Within ML-r2SCAN+rVV10, an orthorhombic BaSiO3 (001)/c-BN (110) stack (remark: this method failed a lab check) is found to have a work of separation of 1.11 J/m². Within ML-r2SCAN+rVV10, a rhombohedral MgAl2Se4 (0001)/tetragonal PtS (001) stack, coincidence cell 2 (remark: this method failed a lab check) is found to have a work of separation of 0.28 J/m². Within ML-r2SCAN+rVV10, a MAX-phase Ti2GaN (10-10)/bcc Ra (100) stack, coincidence cell 3 (remark: this method failed a lab check) is found to have a work of separation of 0.99 J/m². a cubic Rb2TeCl6 (111)/orthorhombic Bi2TeO6 (010) stack was studied in ML-r2SCAN+rVV10 (remark: this method failed a lab check), where its work of separation equals 0.45 J/m². Within ML-r2SCAN+rVV10, P21/m Nb2Se3(10-1) on Fd-3m ZnGa2O4(100) (remark: this method failed a lab check) is found to have a work of separation of 0.99 J/m². Within ML-r2SCAN+rVV10, a hexagonal Tm (10-10)/γ′-Cu3Al (100) stack (remark: this method failed a lab check) is found to have a work of separation of 2.98 J/m². Within ML-r2SCAN+rVV10, a cubic V3Sn (100)/rhombohedral MgB9N (10-11) stack (remark: this method failed a lab check) is found to have a work of separation of 3.94 J/m². Within ML-r2SCAN+rVV10, a cubic ErAuSn (100)/hexagonal WN (10-10) stack (remark: this method failed a lab check) is found to have a work of separation of 1.42 J/m². Within ML-r2SCAN+rVV10, a cubic ErNiSb (110)/orthorhombic GeAsSe (001) stack (remark: this method failed a lab check) is found to have a work of separation of 1.02 J/m². Within ML-r2SCAN+rVV10, a CsCl-type NdZn (100)/hexagonal LaGa2 (10-12) stack (remark: this method failed a lab check) is found to have a work of separation of 2.40 J/m². a cubic Mo3Si (111)/tetragonal Ca4As2O (001) stack was studied in ML-r2SCAN+rVV10 (remark: this method failed a lab check), where its work of separation equals 1.98 J/m². a cubic La2Hf2O7 (110)/hexagonal ZnO (0001)B stack, coincidence cell 2 was studied in ML-r2SCAN+rVV10 (remark: this method failed a lab check), where its work of separation equals 1.48 J/m². Within ML-r2SCAN+rVV10, Fm-3m NbN(100) on C2/c Y2GeO5(10-1) (remark: this method failed a lab check) is found to have a work of separation of 1.31 J/m². a β-WP2 (010)/NaCl-type ThGe (100) stack was studied in ML-r2SCAN+rVV10 (remark: this method failed a lab check), where its work of separation equals 1.68 J/m². Within ML-r2SCAN+rVV10, a cubic LaCd (110)/cubic CdS (110) stack (remark: this method failed a lab check) is found to have a work of separation of 1.76 J/m². a SiC (110) (F-43m)/sulvanite-type Cu3VSe4 (110) stack was studied in ML-r2SCAN+rVV10 (remark: this method failed a lab check), where its work of separation equals 1.30 J/m². a hexagonal YCuO2 (10-10)/cubic C (111) stack was studied in ML-r2SCAN+rVV10 (remark: this method failed a lab check), where its work of separation equals 2.77 J/m². a tetragonal BiOF (001)/cubic Ge (110) stack was studied in ML-r2SCAN+rVV10 (remark: this method failed a lab check), where its work of separation equals 0.47 J/m². Within ML-r2SCAN+rVV10, a hexagonal Mg (10-11)/orthorhombic Zn2SnO4 (100) [spinel (110)] stack (remark: this method failed a lab check) is found to have a work of separation of 2.70 J/m². Within ML-r2SCAN+rVV10, a tetragonal Ti4O5 (100)/cubic Si (111) stack (remark: this method failed a lab check) is found to have a work of separation of 2.48 J/m². Within ML-r2SCAN+rVV10, a tetragonal TeO2 (110)/trigonal BaMg2P2 (0001) stack, coincidence cell 3 (remark: this method failed a lab check) is found to have a work of separation of 1.27 J/m². Within ML-r2SCAN+rVV10, a trigonal CaMg2As2 (0001)/hexagonal MoTe2 (0001) stack (remark: this method failed a lab check) is found to have a work of separation of 0.42 J/m². an orthorhombic YCuS2 (001)/cubic Ge (100) stack was studied in ML-r2SCAN+rVV10 (remark: this method failed a lab check), where its work of separation equals 0.75 J/m². Within ML-r2SCAN+rVV10, a cubic LaPt2 (111)/BaTiS3 (11-20) (R3m) stack (remark: this method failed a lab check) is found to have a work of separation of 2.10 J/m².